compound; method; remark; predicted Tauc gap [eV]
non-crystalline Te-P-Ge-Sb (35 at.% P, 9 at.% Ge and 6 at.% Sb, balance Te); ML-r²SCAN with HSE06's shift; "a learned potential made the glass; this method failed a lab check"; 0.6